1. Sn$_{2}$Cs$_{2}$Se$_{3}$ (Fmmm): ML-GW (G0W0@r2SCAN) predicted band gap 2.14 eV
2. La in Al at 450 K: ML-r²SCAN segregation free energy at grain boundaries (ΔF$_{seg}$) -1.82 eV
3. AuNb in contact with a-HfSiO$_{4}$: ML-r²SCAN (remark: a learned potential made the glass) rigid work of separation 0.56 J m-2
4. Sc6GeSe3S2 (C2/m): ML-r²SCAN ω$_{p}$ 3.90 eV
5. Ta$_{2}$O$_{5}$-SiO$_{2}$-HfO$_{2}$-ZrO$_{2}$ glass (molar ratio 24.2:34.8:24.8:16.1): ML-r²SCAN (remark: a learned potential made the glass) total dielectric constant (electronic + ionic) 12.7
6. La2Y7Co3Re3 (Imma), (010) surface: ML-r²SCAN work function 2.75 eV
7. Tl(0001) on LaScO3(001) (orthorhombic perovskite structure): ML-r2SCAN+rVV10 with HSE06 band edges Schottky barrier height for electrons 2.41 eV
8. Y3Al3Ir8Sn2 (Pm-3m): ML-r2SCAN+rVV10 bulk modulus B$_{0}$ 194 GPa
9. Sn$_{6}$H$_{34}$B$_{20}$F$_{2}$O$_{2}$ (P$\bar{6}$2c): ML-r2SCAN+rVV10 enthalpy of formation -0.29 eV atom⁻¹
10. 1T-TaSe$_{2}$/ML Bi$_{2}$Se$_{3}$ junction: ML-r2SCAN+rVV10 with HSE06 band edges (remark: this method failed a lab check) Schottky barrier height for electrons -0.38 eV
11. LaScO$_{3}$/PbTiO$_{3}$ heterostructure, coherently strained to (001)-oriented LaAlO$_{3}$: an ML model of a dielectric-dependent hybrid + SOC (remark: this method failed a lab check) valence band step from PbTiO$_{3}$ to LaScO$_{3}$ -1.12 eV
12. Sc4SeS5 (Cm): ML-r²SCAN electronic part of the relative permittivity at the r²SCAN level 7.40
13. Zn(0001) deposited on WO$_{3}$(010): ML-r2SCAN+rVV10 with HSE06 band edges Schottky barrier height for electrons 0.12 eV
14. In(101) deposited on Y$_{2}$Si$_{2}$O$_{7}$(110): ML-r2SCAN+rVV10 (remark: this method failed a lab check) ideal work of separation 0.55 J m-2
15. Ni$_{8}$Cr (I4/mmm): ML-revTPSS predicted band gap 0.00 eV
16. VZnTlF$_{6}$ (Imma): ML-r2SCAN+rVV10 electron effective mass m* 16.3 m0
17. HfO$_{2}$-MgO-Bi$_{2}$O$_{3}$ glass (molar ratio 68.8:27.1:4.2): ML-r2SCAN+rVV10 (remark: a learned potential made the glass) volumetric mass density 8.32 g cm⁻³
18. InMg$_{2}$PO$_{6}$ (R3): ML-r²SCAN bulk modulus B$_{0}$ 176 GPa
19. GaP(110) [F$\bar{4}$3m] on AgCu$_{2}$PS$_{4}$(110) [Pmn2$_{1}$]: ML-r2SCAN+rVV10 (remark: this method failed a lab check) ideal work of separation 0.56 J m-2
20. difluorobenzene (P2$_{1}$/c): ML-r2SCAN+rVV10 valence-band hole effective mass 4.9 m0
21. lithium in hexagonal close-packed cobalt at 600 K: ML-r²SCAN segregation free energy at grain boundaries (ΔF$_{seg}$) -0.20 eV
22. ZnSe$_{0.5}$Te$_{0.5}$/MgSe$_{0.6875}$Te$_{0.3125}$ heterostructure, coherently strained to (001)-oriented Zn$_{0.625}$Cd$_{0.375}$Se: ML-HSE06 + SOC (remark: this method failed a lab check) conduction band step from ZnSe$_{0.5}$Te$_{0.5}$ to MgSe$_{0.6875}$Te$_{0.3125}$ 0.16 eV
23. Ir$_{6}$ScY$_{5}$ (Cmmm): ML-r²SCAN bulk modulus B$_{0}$ 144 GPa
24. Y<sub>2</sub>MnPt<sub>3</sub>Ru<sub>4</sub> (P-4m2): ML-r²SCAN enthalpy of formation -0.50 eV atom⁻¹
25. Pm-3m Sc3InN(110) on Pnma LaFeO3(100): ML-r2SCAN+rVV10 with HSE06 band edges (remark: this method failed a lab check) Schottky barrier height for electrons 0.98 eV
26. Sb$_{46}$S$_{28}$Ag$_{26}$ glass: ML-r2SCAN+rVV10 (remark: a learned potential made the glass) Young's modulus E 36.1 GPa
27. Au(001) on BeO(10−10) (wurtzite structure): ML-r2SCAN+rVV10 with HSE06 band edges Schottky barrier height for electrons 5.81 eV
28. CuZn(110) deposited on Ti-terminated Ti$_{2}$SnC(0001): ML-r2SCAN+rVV10 (remark: this method failed a lab check) ideal work of separation 4.01 J m-2
29. AlGaTa$_{2}$Si$_{2}$ (P1): ML-HSEsol (remark: without LO-TO splitting) highest phonon wavenumber at q = 0 (without LO–TO splitting) 437 1/cm
30. CdMg$_{3}$Se$_{4}$ (P$\bar{4}$3m), Mg–Cd exchange defect, charge: 0: ML-r2SCAN+rVV10 close anti-site pair energy -0.02 eV
31. potassium thioantimonate (R3c): ML-r2SCAN, without spin-orbit coupling, over all directions electron effective mass m* 0.99 m0
32. YNiBi(100) [F$\bar{4}$3m]/Cu$_{2}$ZnGeSe$_{4}$(001) [I$\bar{4}$2m] junction: ML-r2SCAN+rVV10 with HSE06 band edges valence band step from Cu$_{2}$ZnGeSe$_{4}$ to YNiBi 0.81 eV